Machine-learning estimates, not calculations

compound & method & remark & work per unit area to separate the interface into two free surfaces [J/m2] \\
\hline
P-62m TaN(10-11) on Fm-3m RbCl(100) & estimated r²SCAN+rVV10 & this method failed a lab check: work of separation & 0.66 \\